Surrogate-model predictions

According to ML-estimated HSE06 hybrid DFT, As_{i} migration in SiC [F-43m, #216] (3C, singly negative) has a migration barrier of 1.83 eV.